# Neural-network predictions for possibly hypothetical materials (not first-principles results)

With ML-r2SCAN+U, we obtain for Na$_3$BCr$_2$O$_6$ in #157 a m$_e$* of 2.39 m₀. With ML-r²SCAN, we obtain for AlInNa$_2$S$_4$ in #82 a m$_e$* of 0.34 m₀.